Machine-learning estimates, not calculations

{"formula": "film of Sr(111) on rutile-structured MgF2(101)", "xc": "ML-estimated r2SCAN+rVV10", "remark": "this method failed a lab check: a work of adhesion's change between two substrates", "ideal work of separation (W_sep) [J/m²]": 0.52}
{"formula": "ThCl4(001) deposited on Xe(100)", "xc": "ML-estimated r2SCAN+rVV10", "separation work [J/m²]": 0.11}
{"formula": "MnIr(112) deposited on Nb4O5(100)", "xc": "ML-estimated r2SCAN+rVV10", "separation work [J/m²]": 3.63}
{"formula": "Pm-3m HfIr3(100) on I4/mmm Rb2HgO2(110)", "xc": "ML-estimated r2SCAN+rVV10", "remark": "this method failed a lab check: work of separation", "separation work [J/m²]": 2.22}
{"formula": "Mo3Ga(110) deposited on V8N(100)", "xc": "ML-estimated r2SCAN+rVV10", "separation work [J/m²]": 5.72}
{"formula": "MoP(10-11) deposited on ZnGeN2(100)", "xc": "ML-estimated r2SCAN+rVV10", "remark": "this method failed a lab check: work of separation", "separation work [J/m²]": 2.57}
{"formula": "Ta3AlC2(0001) deposited on ScNi2(111)", "xc": "ML-estimated r2SCAN+rVV10", "separation work [J/m²]": 4.99}
{"formula": "Cr2AlC(10-10) deposited on AuSn(10-10)", "xc": "ML-estimated r2SCAN+rVV10", "separation work [J/m²]": 1.4}
{"formula": "BaNbO3(110) deposited on Sr2NBr(0001)", "xc": "ML-estimated r2SCAN+rVV10", "remark": "this method failed a lab check: work of separation", "separation work [J/m²]": 0.63}
{"formula": "Amm2 BaTiO3(100) on P42/mnm MnO2(100)", "xc": "ML-estimated r2SCAN+rVV10", "separation work [J/m²]": 1.31}
{"formula": "MgAg(100) deposited on Ca2Ta2O7(100)", "xc": "ML-estimated r2SCAN+rVV10", "remark": "this method failed a lab check: work of separation", "separation work [J/m²]": 0.85}
{"formula": "Pmmn Ag3Sn(001) on C2/m Ga2O3(100)", "xc": "ML-estimated r2SCAN+rVV10", "remark": "this method failed a lab check: work of separation", "separation work [J/m²]": 0.53}
{"formula": "tetragonal MoO2(100) deposited on V3Sn(110)", "xc": "ML-estimated r2SCAN+rVV10", "separation work [J/m²]": 4.18}
{"formula": "Ni3N(10-11) deposited on TiSb2(110)", "xc": "ML-estimated r2SCAN+rVV10", "separation work [J/m²]": 3.32}
{"formula": "Ru5Si3(010) deposited on AuSn(10-11)", "xc": "ML-estimated r2SCAN+rVV10", "separation work [J/m²]": 2.73}
{"formula": "FePt(001) deposited on Ni2B(110)", "xc": "ML-estimated r2SCAN+rVV10", "separation work [J/m²]": 4.48}
{"formula": "PaAs2(001) deposited on CuTe(001)", "xc": "ML-estimated r2SCAN+rVV10", "separation work [J/m²]": 0.6}
{"formula": "GdScO3(100) deposited on SnO(001)", "xc": "ML-estimated r2SCAN+rVV10", "separation work [J/m²]": 0.43}
{"formula": "Mo3Ga(100) deposited on TaAs(001)", "xc": "ML-estimated r2SCAN+rVV10", "separation work [J/m²]": 5.58}
{"formula": "film of CuAu(101) on In2O3(11−20) (corundum type)", "xc": "ML-estimated r2SCAN+rVV10", "remark": "this method failed a lab check: a work of adhesion's change between two substrates", "ideal work of separation (W_sep) [J/m²]": 1.19}
{"formula": "PtSi(011) deposited on PdGe(011)", "xc": "ML-estimated r2SCAN+rVV10", "separation work [J/m²]": 2.68}
{"formula": "Cu(111) deposited on RbLaSe2(0001)", "xc": "ML-estimated r2SCAN+rVV10", "remark": "this method failed a lab check: work of separation", "separation work [J/m²]": 0.35}
{"formula": "TiC(100) deposited on LaPb3(110)", "xc": "ML-estimated r2SCAN+rVV10", "separation work [J/m²]": 1.34}
{"formula": "film of Pb(111) on TiAl-terminated antiperovskite-structured Ti3AlC(111)", "xc": "ML-estimated r2SCAN+rVV10", "remark": "this method has passed no lab check, and failed one on pairs that react", "ideal work of separation (W_sep) [J/m²]": 2.15}